a-Si0.72Y0.28O0.74N0.74 by ML-r2SCAN (remark: a learned potential made the glass) => static dielectric constant 10.7
a-Ga2O3-SnO2-SiO2 (molar ratio 21.2:40:38.8) by ML-r2SCAN (remark: a learned potential made the glass) => static dielectric constant 9.4
a-Al0.7B0.25Zr0.05O1.17N0.24 by ML-r2SCAN (remark: a learned potential made the glass) => static dielectric constant 8.3
amorphous Ni39Hf37Ti24 oxide by ML-r2SCAN (remark: a learned potential made the glass) => static dielectric constant 19.4
a-Bi2O3-GeO2-Ta2O5 (molar ratio 64.7:31.9:3.4) by ML-r2SCAN (remark: a learned potential made the glass) => static dielectric constant 23.8
amorphous Mn78Ge15Bi7 oxide by ML-r2SCAN (remark: a learned potential made the glass) => static dielectric constant 12.8
amorphous Ta53As16Se17S14 by ML-r2SCAN (remark: a learned potential made the glass) => static dielectric constant 18.4
a-In2O3-La2O3-SiO2 (molar ratio 46.6:25.9:27.6) by ML-r2SCAN (remark: a learned potential made the glass) => static dielectric constant 17.0
a-SiO2-B2O3-TiO2-Ta2O5 (molar ratio 65.9:19.5:12.2:2.4) by ML-r2SCAN (remark: a learned potential made the glass) => static dielectric constant 4.58
a-Sb47Se38As15 by ML-r2SCAN (remark: a learned potential made the glass) => static dielectric constant 31.9
amorphous Hf65Si16Zr11Ti8 oxide by ML-r2SCAN (remark: a learned potential made the glass) => static dielectric constant 16.7
a-CaO-TiO2-HfO2 (molar ratio 52:31:17) by ML-r2SCAN (remark: a learned potential made the glass) => static dielectric constant 17.1
amorphous Sn40Hf28In23Zn9 oxide by ML-r2SCAN (remark: a learned potential made the glass) => static dielectric constant 16.2
a-P₀.₄₈Si₀.₃Sr₀.₂₂O₁.₁₁₇N₀.₆₀₂ by ML-r2SCAN (remark: a learned potential made the glass) => static dielectric constant 7.6
a-SiO2-TiO2-La2O3 (molar ratio 63.6:33.8:2.6) by ML-r2SCAN (remark: a learned potential made the glass) => static dielectric constant 7.9
a-Sc2O3-La2O3-HfO2 (molar ratio 37.7:26.2:36.1) by ML-r2SCAN (remark: a learned potential made the glass) => static dielectric constant 22.3
amorphous Sr82Ga10Ta8 oxide by ML-r2SCAN (remark: a learned potential made the glass) => static dielectric constant 14.0
a-SnO2-Al2O3-GeO2 (molar ratio 70.2:19:10.7) by ML-r2SCAN (remark: a learned potential made the glass) => static dielectric constant 12.5
amorphous In47Na31W22 oxide by ML-r2SCAN (remark: a learned potential made the glass) => static dielectric constant 13.5
a-Zn0.87Zr0.13O0.68N0.3 by ML-r2SCAN (remark: a learned potential made the glass) => static dielectric constant 15.7
a-TiO2-ZrO2 (molar ratio 53:47) by ML-r2SCAN (remark: a learned potential made the glass) => static dielectric constant 27.1
amorphous S35Sb14Se51 by ML-r2SCAN (remark: a learned potential made the glass) => static dielectric constant 11.1
a-TeO0.51N0.99 by ML-r2SCAN (remark: a learned potential made the glass) => static dielectric constant 22.5
amorphous W60Al37Bi3 oxide by ML-r2SCAN (remark: a learned potential made the glass) => static dielectric constant 8.1